Calculated results with some random noise added

approximate HSE gives the complex formed by Ge substituting for La and Ge substituting for La in hexagonal La2O3 (remark: some electrons of Ge_La–Ge_La(-4) may be the host's own; Ge_La–Ge_La(-4) may not be converged; the host may rearrange around Ge_La–Ge_La(-4)) a transition level above valence band (-2/-4) of 4.69 eV. approximate HSE predicts that the complex formed by a substitutional Ge impurity and a substitutional Au impurity in diamond cubic Si has a transition level above valence band (+1/0) of 0.24 eV. approximate HSE predicts that the complex formed by Li substituting for Al and Li substituting for Al in wurtzite AlN (remark: the host may rearrange around Li_Al–Li_Al(0); Li_Al–Li_Al can rearrange into a lower defect) has a transition level above valence band (0/-1) of 1.92 eV. approximate HSE predicts that F on O's site in HfO2 in Pca21 has a transition level above valence band (+1/-1) of 5.65 eV. approximate HSE gives the complex formed by a Ga-site vacancy and N substituting for P in 3C-GaP (remark: N_P–v_Ga can rearrange into a lower defect) a transition level above valence band (-2/-3) of 1.09 eV. approximate HSE predicts that the complex formed by Ga substituting for Zr and C substituting for O in monoclinic ZrO2 in P2_1/c has a transition level above valence band (+3/+2) of 2.89 eV. approximate HSE predicts that the complex formed by N substituting for O and C substituting for Si in low quartz (SiO2) (remark: the host may rearrange around C_Si–N_O(+1)) has a transition level above valence band (+1/0) of 2.41 eV. approximate HSE predicts that S substituting for C in 4H-SiC has a transition level above valence band (+2/+1) of 2.49 eV. approximate HSE gives Mg on Hf's site next to Y on Hf's site in HfZrO4 in Pc (an ordered alloy) (remark: Mg_Hf–Y_Hf(-3) can rearrange into a lower defect; Mg_Hf–Y_Hf can rearrange into a lower defect) a transition level above valence band (-1/-3) of 1.21 eV.